# A fitted model's guesses for possibly hypothetical materials

ML-r2SCAN+rVV10 with HSE06 band edges run on Cu(111) on a MgO(001) (rock salt structure) substrate finished: n-type Schottky barrier height = 3.74 eV
ML-r2SCAN+rVV10 with HSE06 band edges run on Ag(001) on SiO2(110) (rutile structure) finished: n-type Schottky barrier height = 3.09 eV
ML-r2SCAN+rVV10 with HSE06 band edges run on Ir(001) on a Si2N2O(110) (sinoite structure) substrate finished: n-type Schottky barrier height = 4.44 eV
ML-r2SCAN+rVV10 with HSE06 band edges run on Cd(0001) on Sr-ended SrHfO3(101) (orthorhombic perovskite structure) finished: n-type Schottky barrier height = 2.71 eV
ML-r2SCAN+rVV10 with HSE06 band edges run on Cu3Au(111) on a SrO-terminated SrTiO3(001) (cubic perovskite structure) substrate finished: n-type Schottky barrier height = 1.33 eV
ML-r2SCAN+rVV10 with HSE06 band edges run on Rh(111) on MgTiO3(0001) (ilmenite structure) finished: n-type Schottky barrier height = 2.28 eV
ML-r2SCAN+rVV10 with HSE06 band edges run on Ni(001) on a Nb2O5(111) (B-type pentoxide structure) substrate finished: n-type Schottky barrier height = 0.56 eV
ML-r2SCAN+rVV10 with HSE06 band edges run on NiAl(110) on SrSnO3(001) (orthorhombic perovskite structure) finished: n-type Schottky barrier height = 0.08 eV
ML-r2SCAN+rVV10 with HSE06 band edges run on RuAl(110) on a K-terminated KMgF3(001) (cubic perovskite structure) substrate finished: n-type Schottky barrier height = 4.90 eV
ML-r2SCAN+rVV10 with HSE06 band edges run on TiN(001) on a K-terminated KMgF3(001) (cubic perovskite structure) substrate finished: n-type Schottky barrier height = 3.04 eV
ML-r2SCAN+rVV10 with HSE06 band edges run on Co(0001) on a WO3(010) (monoclinic tungsten trioxide structure) substrate finished: n-type Schottky barrier height = -0.05 eV
ML-r2SCAN+rVV10 with HSE06 band edges run on Sn(100) on GeO2(0001) (quartz structure) finished: n-type Schottky barrier height = 0.28 eV
ML-r2SCAN+rVV10 with HSE06 band edges run on Al(111) on a ZrO2(100) (polar orthorhombic hafnia structure) substrate finished: n-type Schottky barrier height = 1.12 eV
ML-r2SCAN+rVV10 with HSE06 band edges run on In(101) on Y2O3(110) (bixbyite structure) finished: n-type Schottky barrier height = 1.92 eV
ML-r2SCAN+rVV10 with HSE06 band edges run on AgMg(110) on an YTaO4(−111) (M′-fergusonite structure) substrate finished: n-type Schottky barrier height = 1.13 eV
ML-r2SCAN+rVV10 with HSE06 band edges run on Zn(0001) on a KTaO3(110) (cubic perovskite structure) substrate finished: n-type Schottky barrier height = -0.46 eV
ML-r2SCAN+rVV10 with HSE06 band edges run on Pd(111) on a Na2O(110) (antifluorite structure) substrate finished: n-type Schottky barrier height = 1.42 eV
ML-r2SCAN+rVV10 with HSE06 band edges run on NiAl(110) on a SnO(001) (litharge structure) substrate finished: n-type Schottky barrier height = -0.28 eV
ML-r2SCAN+rVV10 with HSE06 band edges run on Cu(001) on an Y2Si2O7(110) (thortveitite structure) substrate finished: n-type Schottky barrier height = 2.38 eV
ML-r2SCAN+rVV10 with HSE06 band edges run on CuZn(110) on SiC(10−10) (4H structure) finished: n-type Schottky barrier height = 1.78 eV
ML-r2SCAN+rVV10 with HSE06 band edges run on Ba(110) on a LaScO3(010) (orthorhombic perovskite structure) substrate finished: n-type Schottky barrier height = 1.63 eV
ML-r2SCAN+rVV10 with HSE06 band edges run on K(110) on Sr2TiO4(001) (K2NiF4 structure) finished: n-type Schottky barrier height = 0.20 eV
ML-r2SCAN+rVV10 with HSE06 band edges run on CuZn(110) on a ZrO2(100) (polar orthorhombic hafnia structure) substrate finished: n-type Schottky barrier height = 1.30 eV
ML-r2SCAN+rVV10 with HSE06 band edges run on Pt3Sn(111) on an YAlO3(010) (orthorhombic perovskite structure) substrate finished: n-type Schottky barrier height = 4.48 eV
ML-r2SCAN+rVV10 with HSE06 band edges run on Ce(001) on a C(111) (diamond structure) substrate finished: n-type Schottky barrier height = 3.83 eV
ML-r2SCAN+rVV10 with HSE06 band edges run on Pd(111) on SrO(001) (rock salt structure) finished: n-type Schottky barrier height = 2.85 eV
ML-r2SCAN+rVV10 with HSE06 band edges run on TiAl(101) on a ZnWO4(010) (wolframite structure) substrate finished: n-type Schottky barrier height = 0.35 eV
ML-r2SCAN+rVV10 with HSE06 band edges run on RuAl(110) on SrMoO4(001) (scheelite structure) finished: n-type Schottky barrier height = 0.94 eV
ML-r2SCAN+rVV10 with HSE06 band edges run on Au(001) on a La-terminated La2SiO5(010) (X1 oxyorthosilicate structure) substrate finished: n-type Schottky barrier height = 3.25 eV
ML-r2SCAN+rVV10 with HSE06 band edges run on K(110) on a Sr-terminated SrHfO3(010) (orthorhombic perovskite structure) substrate finished: n-type Schottky barrier height = 1.70 eV
ML-r2SCAN+rVV10 with HSE06 band edges run on Nb(110) on a BAs(110) (zinc blende structure) substrate finished: n-type Schottky barrier height = 1.38 eV
ML-r2SCAN+rVV10 with HSE06 band edges run on Cu(111) on CaZrO3(001) (orthorhombic perovskite structure) finished: n-type Schottky barrier height = 1.91 eV